amorphous Al43Si41Sc16 oxynitride with 30% N | ML-DFT-HSE06 (remark: a learned potential made the glass) | estimated band gap including tail states 4.3 eV
Se₀.₅₁As₀.₂₆S₀.₂₃ glass | ML-DFT-HSE06 (remark: a learned potential made the glass) | estimated band gap E_g excluding band-tail states 2.3 eV